Machine-learning estimates, not calculations

When monoclinic Pd5B2(201) covered by trigonal Ta2C(10-10) is calculated with estimated r²SCAN+rVV10, the work of separation W_sep is 4.7 J/m2.
We ran estimated r²SCAN+rVV10 on rhombohedral RbYS2(0001) covered by cubic Ti3AlN(100) (remark: this method failed a lab check: work of separation) and found that its work of separation W_sep is 0.3 J/m2.
We ran estimated r²SCAN+rVV10 on tetragonal Hf3Si2(111) covered by tetragonal MoSi2(001) and found that its work of separation W_sep is 3.6 J/m2.
When Cmcm HfTe5(010) on C2/m BiSe2(10-1) is calculated with estimated r²SCAN+rVV10 (remark: this method failed a lab check: work of separation), the work of separation W_sep is 0.3 J/m2.
When P63mc MgTe(10-10) on Pnma Sr3GeO(010) is calculated with estimated r²SCAN+rVV10, the work of separation W_sep is 1.2 J/m2.
We ran estimated r²SCAN+rVV10 on R-3 CrI3(0001) on I41/amd ScVO4(100) and found that its work of separation W_sep is 0.3 J/m2.
We ran estimated r²SCAN+rVV10 on orthorhombic Ni2Si(101) covered by orthorhombic PtGe2(010) and found that its work of separation W_sep is 2.5 J/m2.
We ran estimated r²SCAN+rVV10 on cubic Na(110) covered by hexagonal LiPd(10-10) and found that its work of separation W_sep is 1.5 J/m2.
When Y(0001) on top of PtCoO2(11−20) is calculated with estimated r²SCAN+rVV10 (remark: this method has passed no lab check, and failed one on pairs that react), the work of separation W_sep is 4.7 J/m2.
We ran estimated r²SCAN+rVV10 on tetragonal CaZnF4(112) covered by monoclinic TaS3(10-1) (remark: this method failed a lab check: work of separation) and found that its work of separation W_sep is 0.3 J/m2.
When hexagonal VB2(10-11) covered by cubic Ir2P(100) is calculated with estimated r²SCAN+rVV10, the work of separation W_sep is 5 J/m2.
When monoclinic ZrTe3(001) covered by cubic Ir(111) is calculated with estimated r²SCAN+rVV10, the work of separation W_sep is 1.7 J/m2.
We ran estimated r²SCAN+rVV10 on AgMg(110) on B-ended ScB2(0001) (aluminium diboride structure) (remark: this method has passed no lab check, and failed one on pairs that react) and found that its work of separation W_sep is 3.2 J/m2.
When cubic ScF3(100) covered by cubic HgF2(110) is calculated with estimated r²SCAN+rVV10, the work of separation W_sep is 0.9 J/m2.
We ran estimated r²SCAN+rVV10 on cubic CsCl(100) covered by hexagonal Ho(10-10) (remark: this method failed a lab check: work of separation) and found that its work of separation W_sep is 0.5 J/m2.
We ran estimated r²SCAN+rVV10 on P6/mmm ThNi2(10-11) on Pna21 MgSiN2(010) (remark: this method failed a lab check: work of separation) and found that its work of separation W_sep is 2.1 J/m2.